Crystal & Space group & Functional & Visible light transmission (VLT) through a 10 nm film [%] \\
\hline
RhSnSb & P21/c & ML-DFT (r2SCAN) & 24 \\
Y3Pd8Ru16Au6 & C2/m & ML-DFT (r2SCAN) & 15 \\